Predictions of a model fitted to DFT for possibly hypothetical materials (not calculations):

compound, symmetry, method, remark, result
AgLu2Te4, "Fd-3m, #227", ML-GGA-PBEsol, -, resistivity ρ at 300 K 61 uOhm cm
"a-SiO2/(Gd,Y)Ox/a-HfO2 (Gd:Y = 50:50 in the interlayer)", -, ML-r²SCAN, a learned potential made the glass; this method failed a lab check; the HfO2 is largely crystalline, ΔVt -0.425 V